crystal, symmetry, method, remark, result
Sr3Au4Ga2, "C2/m, monoclinic", ML-r²SCAN, -, optical reflectivity R at 650 nm 57.1 %
Sr2Pt4RhSi3, P-3, ML-r²SCAN, -, interband imaginary permittivity ε″ at 0.75 eV 45.1
Ba2Nb3MoO12, "R-3m, rhombohedral", ML-r2SCAN+U, -, C44 62.7 GPa
Sr3Ca3Ga2Sb6, "P6_3/mmc, hexagonal", ML-r2SCAN+rVV10, -, θD (from mean phonon frequency) 227 K
Rb2Cd2O3, P21/c, ML-r²SCAN, -, ∂Eg/∂p 26 meV/GPa
GaNbS4, "C2/m, monoclinic", ML-r2SCAN+rVV10, -, C12 18 GPa
V6SnC, "R-3, rhombohedral", ML-r²SCAN, -, C33 312 GPa
a-Cu–Si (50 at.% Cu and 50 at.% Si), -, ML-r²SCAN, a learned potential made the glass, average number of nearest neighbors per atom 9.2
RbMoI7, "Pa-3, cubic", ML-r²SCAN, -, crystal binding energy relative to isolated atoms 2.25 eV atom⁻¹
Fr4Br3Cl, "Pm-3m, cubic", ML-r2SCAN+rVV10, -, largest gap in the phonon spectrum 21 cm-1
Cd2La4P3O2, I4/mmm, ML-r2SCAN+rVV10, -, optical reflectivity R at 550 nm 29.0 %
SrCo3Mg2, P4/m, ML-r²SCAN, -, transverse sound velocity 2.60 km/s
Sc6CuMn5, "Cmmm, orthorhombic", ML-r²SCAN, -, θ_Debye 365 K
CaAu2O4, I41/a, ML-r²SCAN, -, electron effective mass in the ab plane 2.59 m_0
Ba3Sc2O5Se, "P4/mmm, tetragonal", ML-r²SCAN, -, C11 159 GPa
CoSn2(101) (I4/mcm) on a TiGe2(111) (Fddd) substrate, -, ML-r2SCAN+rVV10, -, shortest interfacial contact distance 2.40 Å